Calculated results with some random noise added

According to approximate r2SCAN, P migration by the interstitial mechanism in AlAs (F-43m) (zinc-blende, charge +1) has a rate-limiting migration barrier (in all three dimensions) of 0.38 eV.
At the approximate HSE06 level, Sn migration by the interstitial mechanism in BN (P63/mmc) (hexagonal, charge +2) shows an energy barrier for diffusion (excluding formation) (within the (0 0 1) plane) of 0.44 eV.
According to approximate DFT (r2SCAN), interstitial vanadium diffusion in θ-aluminum oxide (+3 charge state, unpaired electrons: 2) has a migration barrier height along [0 1 0] of 0.39 eV.
According to approximate r2SCAN, substitutional Cl on the O sublattice diffusing with a O vacancy carrying total charge +1 in SnO (P4/nmm) (tetragonal) has a migration energy (within the (0 0 1) plane) of 1.4 eV.
According to approximate HSE06, Ta migration by the interstitial mechanism in Si3N4 (P63/m) (β-phase, charge +2, unpaired electrons: 3) has a migration enthalpy (along [0 0 1]) of 1.98 eV.
At the approximate r2SCAN level, In on Ta moving with a neighbouring V_Ta in TaC (Fm-3m) (rock-salt) shows a hopping barrier for long-range diffusion (in all three dimensions) of 5.44 eV.
According to approximate r2SCAN, the B interstitial [+3] in ZnO (P63mc) (wurtzite) has a migration barrier (within the (0 0 1) plane) of 1.82 eV.
According to approximate r2SCAN, the Cl_Te–V_Te complex with charge +3 in CdTe (zinc-blende) (remark: The guest and the vacancy have formal charges of one sign, so they may repel, and be kept together only by the definition; The lowest form's or the saddle's largest moves, in the smaller cell and then in HSE06, add up to over 0.8 Å, so HSE06's value is less sure) has a migration enthalpy (in all three dimensions) of 1.2 eV.
According to approximate HSE06, the C_O–V_O complex with charge -2 in wurtzite BeO (remark: At the highest saddle the closed shell isn't the lowest electronic state) has a migration enthalpy (within the (0 0 1) plane) of 5.29 eV.
At the approximate r2SCAN level, substitutional Si on the La sublattice diffusing with a La vacancy in the -2 charge state in La2O3 (P-3m1) (hexagonal) (remark: The lowest form's or the saddle's largest moves, in the smaller cell and then in HSE06, add up to over 0.8 Å, so HSE06's value is less sure) shows a rate-limiting migration barrier (within the (0 0 1) plane) of 2.31 eV.
According to approximate HSE06, the +1 state of mobile interstitial F in Ga2O3 (C2/m) (β-phase) (remark: The lowest form's or the saddle's largest moves, in the smaller cell and then in HSE06, add up to over 0.8 Å, so HSE06's value is less sure; At the highest saddle the closed shell isn't the lowest electronic state) has a migration barrier (along [0 1 0]) of 2.14 eV.
According to approximate r2SCAN, calcium migration by the vacancy mechanism in BAs (F-43m) (zinc-blende, on B's site, paired with a vacancy of B, charge -4) (remark: The guest and the vacancy have formal charges of one sign, so they may repel, and be kept together only by the definition; The r2SCAN search in 216 sites also met a path whose top is at only about 3.2 eV) has an activation energy for migration (in all three dimensions) of 4.03 eV.
According to approximate r2SCAN, Au migration by the interstitial mechanism in LiTaO3 (R3c) (rhombohedral, charge +3) has an activation energy for migration (in all three dimensions) of 2.36 eV.
According to approximate r2SCAN, H(i)(+1) in ZrO2 (tetragonal) has a diffusion barrier (in all three dimensions) of 0.51 eV.
At the approximate r2SCAN level, the Ni_Mo-V_Mo pair in bcc Mo shows a long-range migration barrier (in all three dimensions) of 1.51 eV.
At the approximate r2SCAN level, Si in interstitial configuration carrying total charge +2 in ZnTe (zinc-blende) shows a migration barrier (in all three dimensions) of 1.06 eV.
At the approximate r2SCAN level, Ga_Ti–V_Ti pair in hcp Ti shows a long-range migration barrier (within the (0 0 1) plane) of 0.76 eV.
According to approximate r2SCAN, H(i) with charge -1 in GaAs (F-43m) (zinc-blende) has a hopping barrier for long-range diffusion (in all three dimensions) of 1.23 eV.
At the approximate r2SCAN level, vacancy-mediated Ni diffusion in ZnSe (F-43m) (zinc-blende, on Zn's site, paired with a vacancy of Zn, charge -2, unpaired electrons: 2) shows a migration barrier (in all three dimensions) of 1.36 eV.
According to approximate HSE06, He(i) in charge state 0 in SiGe, ordered as zinc blende (the real alloy is random) has a diffusion barrier (in all three dimensions) of 0.85 eV.
According to approximate r2SCAN, Pd_Rh bound to a nearest-neighbour Rh vacancy in Rh (fcc) has a migration barrier (in all three dimensions) of 2.24 eV.
According to approximate HSE06, the Hf interstitial carrying total charge +4 in anatase TiO2 has an energy barrier for diffusion (excluding formation) (in all three dimensions) of 2.35 eV.
At the approximate HSE06 level, interstitial Ni [0] in SiC (3C) shows a migration barrier (in all three dimensions) of 2.6 eV.
At the approximate r2SCAN level, Ag interstitial with charge +1 in rhombohedral YOF shows a migration enthalpy (in all three dimensions) of 3.18 eV.
At the approximate r2SCAN level, interstitial Ni atoms [+1] in In0.5Ga0.5As, with In and Ga in alternate (001) planes (the real alloy is mostly random) (unpaired electrons: 1) (remark: The search reached its limit of time before it had tried every likely hop, so a lower path is likelier than usual) shows a rate-limiting migration barrier (within the (0 0 1) plane) of 0.14 eV.
At the approximate r2SCAN level, Ru atom at an interstitial site [+1] in monoclinic HfO2 (unpaired electrons: 1) shows an activation energy for migration (within the (1 0 0) plane) of 3.46 eV.
At the approximate r2SCAN level, lanthanum hopping via vacancies in GeO2 (P42/mnm) (rutile, on Ge's site, paired with a vacancy of Ge, charge -5) shows a long-range migration barrier (along [0 0 1]) of 2.63 eV.
According to approximate r2SCAN, the Ti interstitial [+3] in rutile SnO2 (unpaired electrons: 1) (remark: At the lowest form or the saddle a carrier is only weakly bound, and spreads over much of the supercell) has a long-range migration barrier (along [0 0 1]) of 0.72 eV.
According to approximate HSE06, Mo on interstitial sites, q = +2 in Y2O3 (bixbyite, unpaired electrons: 2) (remark: If the spin changes on the way, to 4 unpaired electrons, the barrier in r2SCAN could be as low as 2.21 eV; If the spin changes on the way, to 4 unpaired electrons, the barrier in HSE06 could be as low as 2.28 eV) has a long-range migration barrier (in all three dimensions) of 2.65 eV.
At the approximate HSE06 level, mobile interstitial Co with charge +2 in GaN (wurtzite, unpaired electrons: 3) shows an activation energy for migration (within the (0 0 1) plane) of 1.29 eV.
At the approximate HSE06 level, interstitial In carrying total charge +3 in wurtzite AlN (remark: r2SCAN's barrier changed by +0.38 eV from the smaller supercell to the larger, so it may not be converged in the cell's size; In r2SCAN a form with the displaced host atom further from the guest, or the host further rearranged, lies up to 0.3 eV below the lowest compact form) shows a migration barrier (within the (0 0 1) plane) of 1.71 eV.
At the approximate r2SCAN level, Sn(i)^0 in InP (zinc-blende) shows a migration barrier (in all three dimensions) of 0.94 eV.